Estimated by a model fitted to DFT

## CoAl(110) on ZrSi2(001) (C49 structure)
estimated r²SCAN+rVV10 results
remark: this method has passed no lab check, and failed one on pairs that react
interfacial cleavage energy: 3.05 J/m²

## Co₂FeSi (100) on top of ZrTe₃ (001)
estimated r²SCAN+rVV10 results
work of separation (WoS): 1.52 J/m²

## R-3m Ba3As2O8(0001) on Pbcn CaNb2O6(100)
estimated r²SCAN+rVV10 results
work of separation (WoS): 1.4 J/m²

## Mo (110) on top of Cs (100)
estimated r²SCAN+rVV10 results
work of separation (WoS): 1.08 J/m²

## interface between La (001) and Si-terminated Ti₃SiC₂ (0001)
estimated r²SCAN+rVV10 results
remark: this method has passed no lab check, and failed one on pairs that react
interfacial cleavage energy: 3.13 J/m²

## CoGa (110) on top of KNdS₂ (0001)
estimated r²SCAN+rVV10 results
remark: this method failed a lab check: work of separation
work of separation (WoS): 0.41 J/m²

## MoSe₂ (0001) on top of Ba₂ZrO₄ (110)
estimated r²SCAN+rVV10 results
work of separation (WoS): 0.39 J/m²

## interface between Os (0001) and VSi-terminated V₃Si (001)
estimated r²SCAN+rVV10 results
remark: this method has passed no lab check, and failed one on pairs that react
interfacial cleavage energy: 5.91 J/m²

## Fd-3m NdMg2(111) on Pnma SnSe(100)
estimated r²SCAN+rVV10 results
remark: this method failed a lab check: work of separation
work of separation (WoS): 1.64 J/m²

## K(110) on SrMoO4(112) (scheelite structure)
estimated r²SCAN+rVV10 results
remark: this method failed a lab check: a work of adhesion's change between two substrates
interfacial cleavage energy: 0.64 J/m²

## AlN (101̄0) on top of Cr₂O₃ (101̄1)
estimated r²SCAN+rVV10 results
work of separation (WoS): 2.9 J/m²

## Fm-3m Pd(100) on I41/amd TiO2(112)
estimated r²SCAN+rVV10 results
remark: this method failed a lab check: work of separation
work of separation (WoS): 1.04 J/m²

## P21/m ZrSe3(001) on Fd-3m La2Hf2O7(110)
estimated r²SCAN+rVV10 results
work of separation (WoS): 0.36 J/m²

## Fm-3m PrN(100) on P-43m Cu3NbS4(110)
estimated r²SCAN+rVV10 results
work of separation (WoS): 0.98 J/m²

## Cmc21 K2S3(110) on P-62m CaAgAs(0001)
estimated r²SCAN+rVV10 results
work of separation (WoS): 0.77 J/m²

## ThNi₂ (101̄1) on top of Ta₃Al₂C (100)
estimated r²SCAN+rVV10 results
work of separation (WoS): 3.9 J/m²

## RhSi (110) on top of ScRh₃ (110)
estimated r²SCAN+rVV10 results
work of separation (WoS): 4.3 J/m²

## Pmmn Cu3Ge(001) on P63/mmc TiSe(10-10)
estimated r²SCAN+rVV10 results
work of separation (WoS): 1.13 J/m²

## P-3m1 SnS2(0001) on Fm-3m CeO2(111)
estimated r²SCAN+rVV10 results
work of separation (WoS): 0.55 J/m²

## NdMg₂ (111) on top of rhombohedral MoS₂ (0001)
estimated r²SCAN+rVV10 results
remark: this method failed a lab check: work of separation
work of separation (WoS): 1.29 J/m²

## SrSn (111) on top of La₂O₂Te (102)
estimated r²SCAN+rVV10 results
remark: this method failed a lab check: work of separation
work of separation (WoS): 0.73 J/m²

## interface between Ca (111) and rutile-type GeO₂ (110)
estimated r²SCAN+rVV10 results
remark: this method failed a lab check: a work of adhesion's change between two substrates
interfacial cleavage energy: 2.68 J/m²

## RuAl(110) on Bi2O3(010) (bismite structure)
estimated r²SCAN+rVV10 results
remark: this method failed a lab check: a work of adhesion's change between two substrates
interfacial cleavage energy: 1.18 J/m²

## Nb₃B₂ (111) on top of Ni₂Si (101)
estimated r²SCAN+rVV10 results
work of separation (WoS): 4.52 J/m²